Surrogate-model predictions

Pmn21 WTe2(001) on Fm-3m ThN(100)
functional: surrogate r2SCAN+rVV10
work of separation: 1.25 J/m²

CsS(101) on a GdTaO4(001) substrate
functional: surrogate r2SCAN+rVV10
work of separation: 0.31 J/m²

In(101) on top of LaB6(111)
functional: surrogate r2SCAN+rVV10
remark: this method has passed no lab check, and failed one on pairs that react
work of separation: 0.92 J/m²

R3m NiS(11-20) on I-42d CuBS2(101)
functional: surrogate r2SCAN+rVV10
remark: this method failed a lab check: work of separation
work of separation: 0.98 J/m²